Approximate values: calculated results with some random noise added.

The approximate DFT-HSE06 functional places the binding energy of the complex for neutral pair from neutral constituents (positive if bound) for the Si_Ga–V_P complex in GaP (gallium phosphide) (remark: Si_Ga–v_P can rearrange into a lower defect; v_P can rearrange into a lower defect) at 1.39 eV.
Approximate DFT-HSE06 binding energy of the complex for neutral pair from neutral constituents (positive if bound) for the B_C–B_C complex in 4H-silicon carbide (P63mc, No. 186): 0.78 eV.
In the approximate DFT-HSE06 description of the Fe_Ga–P_N complex in GaN (gallium nitride), the binding energy of the complex for neutral pair from neutral constituents (positive if bound) is about 0.45 eV.
Using approximate DFT-HSE06, we find that the binding energy of the complex for neutral pair from neutral constituents (positive if bound) for the Cd_Ga–Ge_Ga complex in GaN (gallium nitride) is 3.03 eV.
With the approximate DFT-HSE06 functional, the binding energy of the complex for neutral pair from neutral constituents (positive if bound) for the C_Si–C_i complex in Si (silicon) works out to about 1.7 eV.
[approximate DFT-HSE06] The binding energy of the complex for neutral pair from neutral constituents (positive if bound) for the B_Mg–Ti_Mg complex in MgO (magnesium oxide) (remark: B_Mg–Ti_Mg can rearrange into a lower defect) is about 0.42 eV.
The approximate DFT-HSE06 prediction for the binding energy of the complex for neutral pair from neutral constituents (positive if bound) of Ca on Al's site next to a vacancy of O in α-Al2O3 (R-3c) is about 4.4 eV.
